Output of a DFT surrogate (not first-principles results):

BiRbGeS4 (P21/c); ML-r²SCAN and r²SCAN+rVV10; static permittivity: 20.1
Al4LiFrSb2Te4 (P1); ML-r2SCAN meta-GGA; energy of formation: -0.65 eV/atom
Mo2Nb6Ta (C2/m); ML-r2SCAN meta-GGA; energy of formation: -0.06 eV/atom
PtLu2Te2 (R-3m); ML-r2SCAN meta-GGA; phonon-limited resistivity at 300 K: 81 μΩ cm
FeLiCs2Cl6 (Fm-3m); ML-r²SCAN+U+rVV10 and HSE06; static permittivity: 8.3
a-B0.58Ge0.26Si0.1Zn0.06O1.65; ML-r2SCAN meta-GGA (remark: a learned potential made the glass); static dielectric constant: 4.50
PdSe2 monolayer contacted by Os(0001); ML-r²SCAN+rVV10; unrelaxed work of separation: 3.63 J/m²
InZr4C3 (R-3m); ML-r²SCAN, from the Fermi surface; mean plasma frequency: 3.19 eV
Zn4Pd30As (Pmmm), (001) surface; ML-r2SCAN meta-GGA; adsorption energy of N by r2SCAN: 0.43 eV
TiB2 deposited on CdSe(10-10); ML-r2SCAN meta-GGA; interface energy: 1.83 J/m²
a-Si0.49La0.34Sc0.17O1.745; ML-r2SCAN meta-GGA (remark: a learned potential made the glass); predicted gap with tail states: 4.51 eV
amorphous La0.6Ta0.4O1.16N0.5 on 4H-SiC; ML-r²SCAN with hybrid band edges (remark: a learned potential made the glass; this method failed a lab check); electron barrier: 0.03 eV
ScPt3(110) [Pm-3m] on ZnSnAs2(110) [I-42d]; ML-r²SCAN+rVV10 with HSE06 band edges (remark: this method failed a lab check); electron barrier: 0.23 eV
BiMn7O12 (Cm); ML-r²SCAN+U; bulk modulus: 169 GPa
InCrScCa3N5 (R3m); ML-r2SCAN meta-GGA; energy of formation: -1.08 eV/atom
PdSn deposited on 4H-SiC(0001); ML-r²SCAN with HSE06 band edges (remark: this method failed a lab check); electron barrier: 1.51 eV
La4Mn12Au (Im-3m); ML-r2SCAN meta-GGA; bulk modulus: 54 GPa
Na2LaCeO2Te2 (P4mm); ML-HSE06 hybrid DFT; predicted band gap: 2.98 eV
Al(001)–B-terminated TiB2(0001) interface; ML-r²SCAN+rVV10 (remark: this method failed a lab check); work of separation: 3.62 J/m²
BeHo2Te4 (Fd-3m), (210) surface; ML-r²SCAN+rVV10; surface energy: 0.60 J/m2
lanthanum diselenide (P21/c); ML-r²SCAN+rVV10; bulk modulus: 70 GPa
AcAs2 (P21/c); ML-r²SCAN+rVV10; shear modulus: 38.4 GPa
CLi4MoN2O4 (P2/c); ML-r²SCAN+rVV10; mean electron mass: 4.8 m_e
ordered LiBr0.8Cl0.2 (P3m1); ML-r2SCAN meta-GGA; hole mass: 2.65 m_e
amorphous Fe80B15Co5; ML-r2SCAN meta-GGA (remark: a learned potential made the glass; the modulus is about 15% above a fully relaxed glass's); Young's modulus: 165 GPa
a-C0.44S0.07H0.49 (2.378 g/cm3); ML-r²SCAN+rVV10 (remark: a learned potential made the glass); formation energy: 0.18 eV/atom
KBaYWO6 (F-43m), (210) surface; ML-r2SCAN meta-GGA; surface energy: 1.25 J/m2
Cd2Zn2RbAs3 (Pmmm); ML-r²SCAN+rVV10; shear modulus: 23.8 GPa
ErAs(100) [Fm-3m] on BPO4(100) [I-4], fit 2; ML-r²SCAN+rVV10 with HSE06 band edges (remark: this method failed a lab check; 4f levels left out); electron barrier: 1.62 eV
SrTe3O8 (P42/m), C(O) defect, in the growth that favours it most; ML-r²SCAN with HSE06 band edges (remark: further charges may be stable); formation energy with Fermi level in mid gap: 6.61 eV
ZnBeGe2As4 (I-4), Al(Zn) defect; ML-r²SCAN with HSE06 band edges (remark: further charges may be stable); transition level above valence band (+1/0): 1.29 eV
a-Nb0.61Ti0.21B0.1Ba0.08O2.175; ML-r2SCAN meta-GGA (remark: a learned potential made the glass); static dielectric constant: 22.2